Predictions of a model fitted to DFT for possibly hypothetical materials (not calculations).

Al10O9N4 in No. 174 was studied in ML-r2SCAN, where its predicted minimum direct band gap equals 4.08 eV.

La8PdV6CrO32 in No. 1 was studied in ML-r²SCANh, where its predicted minimum direct band gap equals 2.56 eV.

Cs2TlInF6 in No. 225 was studied in ML-HSE06, where its predicted minimum direct band gap equals 5.84 eV.

Within ML-r²SCAN+U, spinel MgCo2O4 is found to have a predicted minimum direct band gap of 2.68 eV.

Cs3Tl3B10O2 in No. 63 was studied in ML-HSE06, where its predicted minimum direct band gap equals 1.01 eV.

KYZn2S13 in No. 5 was studied in ML-HSE06, where its predicted minimum direct band gap equals 2.99 eV.

Ba4Mg3ZrSi2O19 in No. 5 was studied in ML-r2SCAN, where its predicted minimum direct band gap equals 3.85 eV.

Within ML-HSE06, RbAg2VSe2S2 in Ama2 is found to have a predicted minimum direct band gap of 1.79 eV.

Rb2CeMo3O12 in No. 166 was studied in ML-r2SCAN, where its predicted minimum direct band gap equals 2.35 eV.

Within ML-r²SCAN+rVV10, Hf4H20I8N2O4Sb2 in No. 14 is found to have a predicted minimum direct band gap of 2.43 eV.

Within ML-HSE06, Na4LiSi2Se6 in No. 4 is found to have a predicted minimum direct band gap of 3.35 eV.

Within ML-r²SCAN+U, CrFeBi2IrO8 in C2/c is found to have a predicted minimum direct band gap of 0.57 eV.

FeSBr7 in No. 7 was studied in ML-HSE06, where its predicted minimum direct band gap equals 2.71 eV.

Within ML-HSE06, MgPtGeO4 in No. 74 is found to have a predicted minimum direct band gap of 2.02 eV.

Within ML-HSE06, ordered TlSe0.5S1.5 in No. 62 is found to have a predicted minimum direct band gap of 1.76 eV.

Within ML-r2SCAN, BeAlAsS in No. 82 is found to have a predicted minimum direct band gap of 2.21 eV.